Machine-learning estimates, not calculations

NaH(100) with a ZnGa2O4(100) overlayer
functional: surrogate r2SCAN+rVV10
ideal work of separation: 1.2 J/m²

HoN(100) with a ZrTe2(0001) overlayer
functional: surrogate r2SCAN+rVV10
remark: this method failed a lab check: work of separation
ideal work of separation: 0.5 J/m²